Surrogate-model predictions

Task: estimate the ML-predicted r2SCAN result for F on interstitial sites carrying total charge +1 in Cu2O (Pn-3m) (cuprite).
Answer: long-range migration barrier 0.96 eV

Q: What does ML-HSE06 give for P migration by the interstitial mechanism in GaSb (F-43m) (zinc-blende, charge -1)?
A: The migration barrier is 0.88 eV.

Task: estimate the surrogate HSE06 result for Mn on interstitial sites with charge +2 in zinc-blende ZnTe.
Answer: long-range migration barrier 0.66 eV

Q: What does estimated r2SCAN give for migration of interstitial S in MgO (Fm-3m) (rock-salt, charge -2)?
A: The long-range migration barrier is 1.6 eV.

Task: estimate the ML-estimated HSE06 result for migration of interstitial S in SnO (P4/nmm) (tetragonal, charge 0).
Answer: migration barrier 0.86 eV

Task: estimate the estimated r2SCAN result for Nb interstitial, q = +4 in ZrO2 (P42/nmc) (tetragonal).
Answer: hopping barrier for long-range diffusion 2.37 eV

Task: estimate the estimated r2SCAN result for the Si interstitial carrying total charge +2 in C (diamond-cubic).
Answer: migration enthalpy 3.51 eV

Q: What does surrogate r2SCAN give for the +3 state of the P interstitial in α-Al2O3?
A: The energy barrier for diffusion (excluding formation) is 2.78 eV.

Task: estimate the surrogate r2SCAN result for interstitial As atoms [+3] in LiTaO3 (R3c) (rhombohedral).
Answer: energy barrier for diffusion (excluding formation) 1.85 eV

Task: estimate the ML-predicted r2SCAN result for the 0 state of C in interstitial configuration in hafnon, HfSiO4.
Answer: activation energy for migration 1.85 eV

Task: estimate the ML-estimated HSE06 result for Si-site K with an adjacent Si vacancy in the +1 charge state in SiC (4H).
Answer: hopping barrier for long-range diffusion 5.01 eV

Task: estimate the ML-predicted HSE06 result for Pd in interstitial configuration in charge state +1 in Ga2O3 (C2/m) (β-phase).
Answer: migration barrier 0.28 eV

Task: estimate the ML-r2SCAN result for mobile interstitial Pd with charge 0 in rhombohedral YOF.
Answer: migration enthalpy 1.36 eV

Task: estimate the ML-estimated HSE06 hybrid DFT result for vanadium interstitial migration in bulk 2H-S2W (neutral).
Answer: migration barrier 1.39 eV

Q: What does surrogate HSE06 give for the +4 state of interstitially diffusing Mn in HfO2 (P21/c) (monoclinic)?
A: The activation energy for migration is 2.69 eV.

Task: estimate the ML-r2SCAN result for Pd migration by the vacancy mechanism in Rh (Fm-3m) (fcc, on Rh's site, paired with a vacancy of Rh).
Answer: hopping barrier for long-range diffusion 1.82 eV